the cesium yttrium indium oxide Cs6YInO6 (space group #69) was studied in ML-r²SCAN, where its αV/3 at 300 K equals 20.0 ppm/°C.

Within ML-r²SCAN, the yttrium chloride YCl2 (space group #63) is found to have an αV/3 at 300 K of 18.2 ppm/°C.